Ca8In2Sn [C2/m] by ML-r2SCAN meta-GGA => E_coh per atom 2.68 eV atom⁻¹
TbPd5Zn4 [P4/mmm] by ML-r2SCAN meta-GGA => E_coh per atom 3.69 eV atom⁻¹
Zr3Al2Ga3Ge [P-6m2] by ML-r2SCAN meta-GGA => E_coh per atom 4.61 eV atom⁻¹
Sc2Mn6Ge7 [P31m] by ML-r2SCAN meta-GGA => E_coh per atom 3.95 eV atom⁻¹
Re2Al2O9 [Pm] by ML-r2SCAN meta-GGA => E_coh per atom 6.01 eV atom⁻¹
BaNi3Se4 [Imm2] by ML-r²SCAN+rVV10 => E_coh per atom 4.23 eV atom⁻¹
Ir2WO7 [Pmmm] by ML-r2SCAN meta-GGA => E_coh per atom 5.56 eV atom⁻¹
Ca4PbO5 [I4] by ML-r2SCAN meta-GGA => E_coh per atom 5.33 eV atom⁻¹